Learned estimates of DFT results for possibly hypothetical materials (not first-principles results).

ML-r2SCAN run on CaCo5C3 (P1) finished: cohesive energy (E_coh) = 5.30 eV per atom
ML-r2SCAN run on Co2Zn3Ge (Pnma, No. 62) finished: cohesive energy (E_coh) = 2.99 eV per atom
ML-r2SCAN run on Cs2La4Y2Ge5Se7 (P1) finished: cohesive energy (E_coh) = 4.70 eV per atom
ML-r2SCAN run on Cu2PtSi (P63/mmc, No. 194) finished: cohesive energy (E_coh) = 4.84 eV per atom
ML-r2SCAN run on ordered Sr3.5Ca0.5Bi11 (I4mm, No. 107) finished: cohesive energy (E_coh) = 2.67 eV per atom
ML-r2SCAN run on EuCu4Ga2 (P321, No. 150) finished: cohesive energy (E_coh) = 3.61 eV per atom
ML-r2SCAN run on Hf2FePt5 (Pbam, No. 55) finished: cohesive energy (E_coh) = 6.72 eV per atom
ML-r2SCAN run on TbZr5Zn4Ru6 (P2, No. 3) finished: cohesive energy (E_coh) = 5.29 eV per atom
ML-r2SCAN run on Ti8N5 (R-3m, No. 166) finished: cohesive energy (E_coh) = 6.27 eV per atom
ML-r2SCAN run on Lu7Zr7Cu6Ag6 (R-3m) finished: cohesive energy (E_coh) = 4.42 eV per atom
ML-r2SCAN run on Y3NbFe4 (P4/mmm, No. 123) finished: cohesive energy (E_coh) = 4.49 eV per atom
ML-r2SCAN run on Y2Mg2CuRu3 (P21/m, No. 11) finished: cohesive energy (E_coh) = 4.49 eV per atom
ML-r2SCAN run on Ga5Bi3 (I4/mcm, No. 140) finished: cohesive energy (E_coh) = 2.45 eV per atom
ML-r2SCAN run on Mg2Al4GeS9 (P3m1, No. 156) finished: cohesive energy (E_coh) = 4.22 eV per atom
ML-r2SCAN run on La8Rh5 (P21/c) finished: cohesive energy (E_coh) = 5.18 eV per atom
ML-r2SCAN run on Sc3As2Se (P63/mmc, No. 194) finished: cohesive energy (E_coh) = 5.13 eV per atom
ML-r²SCAN+rVV10 run on N9H6GaS (Pc, No. 7) finished: cohesive energy (E_coh) = 3.83 eV per atom
ML-r²SCAN+rVV10 run on Y3HfBi5 (P63/mcm, No. 193) finished: cohesive energy (E_coh) = 4.41 eV per atom
ML-r2SCAN run on TaTl35Si2P22Os18 (P3m1, No. 156) finished: cohesive energy (E_coh) = 4.04 eV per atom
ML-r2SCAN run on NaAs3P2Au (F-43m, No. 216) finished: cohesive energy (E_coh) = 3.02 eV per atom
ML-r²SCAN+rVV10 run on Ca3Mn2Bi4 (Pnnm) finished: cohesive energy (E_coh) = 3.25 eV per atom
ML-r2SCAN run on Ba6RhPt2Au (R3, No. 146) finished: cohesive energy (E_coh) = 3.83 eV per atom
ML-r2SCAN run on ScNiSi2 (Immm, No. 71) finished: cohesive energy (E_coh) = 5.23 eV per atom
ML-r²SCAN+rVV10 run on HfP2O7 (I-4, No. 82) finished: cohesive energy (E_coh) = 6.25 eV per atom
ML-r2SCAN run on La3Ag3Al2 (P4/mmm, No. 123) finished: cohesive energy (E_coh) = 3.75 eV per atom
ML-r2SCAN run on Zr2N2S (P-3m1) finished: cohesive energy (E_coh) = 6.73 eV per atom
ML-r²SCAN+rVV10 run on Tl2Pb2US6 (P42/m) finished: cohesive energy (E_coh) = 4.12 eV per atom
ML-r²SCAN+rVV10 run on NiZnSnSb2Te (P-42m) finished: cohesive energy (E_coh) = 3.14 eV per atom
ML-r2SCAN run on AuSn15Al32 (C2/m, No. 12) finished: cohesive energy (E_coh) = 3.35 eV per atom
ML-r2SCAN run on Bi15Mg32CoO72 (P3) finished: cohesive energy (E_coh) = 4.50 eV per atom
ML-r²SCAN+rVV10 run on Rb2NCl5 (P21/c) finished: cohesive energy (E_coh) = 2.80 eV per atom
ML-r2SCAN run on Y7ReSi8O28 (P1, No. 1) finished: cohesive energy (E_coh) = 6.75 eV per atom